Crystal  Symmetry  Method  B0 [GPa]
O21 Os1 Ti4 Yb7  P3c1  ML-r²SCAN+U  185
Ag7 Br7 Dy2 F1 I1 O2  I4mm  ML-r2SCAN  44.0
N14 V4 Zr9  P6_3/m  ML-r2SCAN  243
C11H12N6O3  Cc  ML-r²SCAN+rVV10  15.1